Surrogate-model predictions

ML-r²SCAN+rVV10 gives Pnma Ca2Si(011) on Fm-3m PbF2(111) a work of separation W_sep of 1.4 J m⁻².

ML-r²SCAN+rVV10 gives Pm-3m NbO(100) on Pm-3m LaSn3(100) a work of separation W_sep of 2.69 J m⁻².

ML-r²SCAN+rVV10 gives I4/mcm Zr2Ni(101) on Pmc21 AlInN2(110) [wurtzite (10-10)] (remark: this method failed a lab check: work of separation) a work of separation W_sep of 2.9 J m⁻².

ML-r²SCAN+rVV10 predicts that RhTe(10-11) (P63/mmc) on SrSn(010) (Cmcm) has a work of separation W_sep of 1.42 J m⁻².

ML-r²SCAN+rVV10 predicts that Ir(111) (Fm-3m) on NbIr(101) (P4/mmm) has a work of separation W_sep of 5.18 J m⁻².

ML-r²SCAN+rVV10 predicts that NbGa3(001) (I4/mmm) on Au(100) (Fm-3m) has a work of separation W_sep of 2.76 J m⁻².

ML-r²SCAN+rVV10 predicts that NdZn(111) (Pm-3m) on YbIn(111) (Pm-3m) has a work of separation W_sep of 2.52 J m⁻².

ML-r²SCAN+rVV10 gives MoB(112) covered by In(101) (remark: this method has passed no lab check, and failed one on pairs that react) a work of separation W_sep of 2.05 J m⁻².

ML-r²SCAN+rVV10 gives NbGe2(10-10) (P6222) on NbPd3(001) (I4/mmm) a work of separation W_sep of 3.69 J m⁻².

ML-r²SCAN+rVV10 gives PdCu3(100) (Pm-3m) on Mo2B(001) (I4/mcm) a work of separation W_sep of 4.47 J m⁻².

ML-r²SCAN+rVV10 predicts that SmRh(111) (Pm-3m) on TiAl3(101) (I4/mmm) has a work of separation W_sep of 3.73 J m⁻².

ML-r²SCAN+rVV10 predicts that MgRh2O4(110) (Fd-3m) on Ca2Ga2O5(010) (Ima2) has a work of separation W_sep of 1.73 J m⁻².

ML-r²SCAN+rVV10 predicts that CuRhO2(01-12) (R-3m) on ZnCl2(010) (Pna21) has a work of separation W_sep of 0.98 J m⁻².

ML-r²SCAN+rVV10 gives Si-ended CoSi(111) covered by Cr(110) (remark: this method has passed no lab check, and failed one on pairs that react) a work of separation W_sep of 3.93 J m⁻².

ML-r²SCAN+rVV10 gives RuAl(100) (Pm-3m) on CuAlO2(01-12) (R-3m) (remark: this method failed a lab check: work of separation) a work of separation W_sep of 2.04 J m⁻².

ML-r²SCAN+rVV10 predicts that HfTe3(001) (P21/m) on AlInP2(112) (P-4m2) [zincblende (110)] (remark: this method failed a lab check: work of separation) has a work of separation W_sep of 0.45 J m⁻².